Please note that all values here are machine-learned estimates of the indicated method's results, not actual calculations or measurements. Some random noise has been added.

This section concerns the first-neighbour pair formed by a single Na interstitial and Mg substituting for Hf in HfSiO4, whose binding energy (separated minus paired, all defects neutral) in ML-estimated HSE06 is 6.6 eV.
The ML-estimated HSE06 functional places the pairing energy (isolated neutral defects minus neutral pair, positive if bound) for one Hf atom in an interstitial position as a nearest neighbour of O at an interstitial site in HfZrO4 (Pc) at 5.3 eV.
Applied to Bi on the Se sublattice next to a single Al adatom in monolayer WSe2, ML-estimated HSE06 gives the complex binding energy (sum of the two neutral formation energies minus that of the neutral pair) as 1.2 eV.
[ML-estimated HSE06] The pair dissociation energy (energy needed to split the neutral pair into isolated neutral defects) for an extra F atom between lattice sites and the P_Zn substitutional defect side by side in wurtzite ZnO is about 3.7 eV.
System: the Na_In substitutional defect adjacent to the Cu-on-In substitution in bixbyite In2O3; functional: ML-estimated HSE06; pair binding energy (neutral charge states, negative if unbound): 0.9 eV.
When the Br-on-As substitution as a nearest neighbour of the V_In defect in InGaAs2 is treated with ML-estimated HSE06, the defect binding energy (pair and separate parts all uncharged, positive means bound) is about 2.0 eV.
The value we adopt for the ML-estimated HSE06 neutral-pair binding energy (positive when the pair is more stable than its separate neutral parts) of the Mo monovacancy and Fe on the Mo sublattice on neighbouring sites in monolayer MoSe2 is 1.3 eV.
If ML-estimated HSE06 is used for the H interstitial and an interstitial Pt atom in adjacent positions in the Ga2O3 lattice (remark: all defects neutral), the resulting pairwise binding energy is 0.6 eV.
For Ru at an interstitial site adjacent to the Bi-on-O substitution in cuprite Cu2O, the binding energy (neutral pair relative to its separate neutral parts, positive if bound) at the ML-estimated HSE06 level of theory is 2.12 eV.
